Calculated results with some random noise added

approximate HSE06 predicts that Al on interstitial sites [+3] in SiC in F-43m (3C) has a diffusion barrier (in all three dimensions) of 3.25 eV.
approximate HSE06 predicts that Y replacing a Hf atom paired with a missing O atom in HfO2 in Pca21 has a binding energy (positive if they attract) (Y_Hf(0) + v_O(+2) → Y_Hf–v_O(+2)) of 0.13 eV.
approximate HSE06 gives the Al_Si-Ni_i pair in diamond cubic Si in Fd-3m a (0/-1) level measured from the valence band maximum of 1.1 eV.
approximate HSE06 predicts that substitutional N on the O site next to one Hf atom in place of a host Al atom in θ-Al2O3 (remark: the host may rearrange around Hf_Al–N_O(+3)) has a binding energy (positive if they attract) (Fermi level at the valence band's top) of -1.95 eV.